Source of all values: a machine-learned model estimating the named method's output, not calculations or measurements. Some random noise has been added.

The ML-predicted r2SCAN result for the separation energy per unit area (after relaxation, impurity kept on the side that minimizes the energy) of the Au(111)/B-terminated W2B(001) interface after the addition of F at 0.92 monolayer coverage (remark: not checked against measurements) is 0.0 J/m2.
Within the ML-predicted HSE06 approximation, the neutral-pair binding energy for one Mo atom adsorbed on the sheet as a nearest neighbour of Fe on the W sublattice in single-layer WS2 takes the value 3.8 eV.
The short answer is that the ML-predicted r2SCAN interface segregation energy (referenced to the dopant inside the semiconductor, negative if the best interface site attracts it) for a substitutional C atom where HfZn2 (relaxed from COD 7221109) meets Si(110) (remark: an idealized interface) is about -0.7 eV.
Density functional theory with ML-predicted r2SCAN puts the interfacial segregation energy (energy at the preferred interface site, taking the semiconductor interior as zero) for interstitial Mo at the boundary between Si(001) and a film of HfSn (remark: an idealized interface) at -2.39 eV.
ML-predicted HSE06 puts the E_b (neutral defects, > 0 is attractive) for the Br_Sb–O_Sb center in GaSb at 1.3 eV.
The ML-predicted r2SCAN prediction for the interface segregation energy of an extra Hf atom between lattice sites at the boundary between Si(001) and a film of CaBi2 (relaxed from COD 7226121) (remark: an idealized interface) is -1.7 eV.
The pair binding energy (neutral defects, > 0 is attractive) for Zr on Si's site next to interstitial Zr in diamond cubic Si (Fd-3m), according to ML-predicted HSE06, is 1.36 eV.
[ML-predicted r2SCAN] The work of adhesion (energy per area to part the interface into relaxed surfaces, leaving the impurity where the energy is lower) for Ru(0001)/SrO(110) with B at 9.8 atoms per nm² between film and substrate (remark: not checked against measurements) is 3.07 J/m2.
The value we adopt for the ML-predicted HSE06 interstitial trapping energy of the defect in diamond cubic elemental silicon made by adding interstitial Li to the vacancy-dopant cluster Te4V (remark: all defects neutral) is 0.5 eV.
For the dopant segregation energy of substitutional Se at the plane of contact between Li (bcc) and SiGe(001) (remark: an idealized interface), ML-predicted r2SCAN yields -2.98 eV.
We consider one P atom in place of a host Si atom at an interface site in the Ag3Sn/Si(001) stack (remark: an idealized interface), for which the ML-predicted r2SCAN bulk-to-interface transfer energy (dopant energy at the best interface site minus that in the semiconductor) is -0.7 eV.
Within the ML-predicted HSE06 approximation, the pair binding energy for neutral defects (isolated defects minus complex) for the Bi(W)-Clᵢ complex in 2H-WSe₂ takes the value 0.1 eV.
This section concerns a tungsten–gold defect pair (W_Si–Au_i) in diamond cubic silicon (Fd-3m), whose complex binding energy (> 0 is attractive) for neutral defects in ML-predicted HSE06 is 3.51 eV.
With the ML-predicted HSE06 functional, the defect-pair binding energy (all species neutral, positive for attraction) for Te at a site normally held by Se and a single Ta adatom in adjacent positions in the single-layer WSe2 lattice works out to about -1.91 eV.
The best-site segregation energy (interface minus semiconductor interior) for Gd3Si5 (AlB2 type with ordered vacancies) on Si(110) with the P_Si substitutional defect at the interface (remark: an idealized interface), according to ML-predicted r2SCAN, is about -1.2 eV.
